These calculated values have been blurred a little, so none is exact

approximate HSE06 run on wurtzite ZnO (P63mc), complex of an Ag atom occupying a Zn site and substitutional Li on the Zn sublattice finished: ε(0/-1) above the valence band maximum = 0.54 eV
approximate HSE06 run on monoclinic ZrO2, Sc on Zr's site next to a vacancy of O finished: pair binding energy (Sc_Zr(-1) + v_O(0) → Sc_Zr–v_O(-1)) = -0.19 eV
approximate HSE06 run on θ-Al2O3, Mg at a site normally held by Al and the O vacancy on neighbouring sites finished: complex binding energy for total charge +1 = 1.04 eV
approximate HSE06 run on monoclinic HfO2, complex of F substituting for O and a missing O atom finished: transition level above valence band (+1/0) = 5.27 eV
approximate HSE06 run on bixbyite Y2O3, nearest-neighbor pair of a silicon atom occupying an yttrium site and germanium on the yttrium site (remark: the host may rearrange around Ge_Y–Si_Y(+4)) finished: transition level above valence band (+4/+3) = 0.96 eV
approximate HSE06 run on zinc-blende GaAs (F-43m), first-neighbour pair formed by the O-on-As substitution and the V_As defect (remark: the host may rearrange around O_As–v_As(+2); O_As–v_As can rearrange into a lower defect; v_As can rearrange into a lower defect) finished: energy released by the reaction O_As(+1) + v_As(+1) → O_As–v_As(+2) = 0.82 eV
approximate r2SCAN run on BAs (F-43m), Co_int(+1), zinc-blende, unpaired electrons: 2 finished: hopping barrier for long-range diffusion (in all three dimensions) = 1.82 eV
approximate r2SCAN run on TiN (Fm-3m), Zr on the Ti site paired with a Ti vacancy, rock-salt finished: activation energy for migration (in all three dimensions) = 4.52 eV
approximate HSE06 run on crystalline InGaZnO4, with Ga and Zn ordered in rows, W on In's site next to a vacancy of Zn finished: ε(+1/0) measured down from the conduction band edge = 0.04 eV
approximate HSE06 run on 3C-SiC (F-43m), Al_Si-B_C complex finished: binding energy (positive if they attract) (Al_Si(-1) + B_C(-1) → Al_Si–B_C(-2)) = -0.99 eV
approximate HSE06 run on β-Ga2O3 (C2/m), N at a site normally held by O and the Al-on-Ga substitution side by side (remark: Al_Ga–N_O(+4) has rearranged away from the named sites; the host may rearrange around Al_Ga–N_O(+4)) finished: association energy for Al_Ga(0) + N_O(+4) → Al_Ga–N_O(+4) = -0.27 eV
approximate HSE06 run on BeO (P63mc), migration of interstitial Mg, wurtzite, charge +2 (remark: In r2SCAN a form with the displaced host atom further from the guest, or the host further rearranged, lies up to 0.2 eV below the lowest compact form) finished: activation energy for migration (within the (0 0 1) plane) = 1.21 eV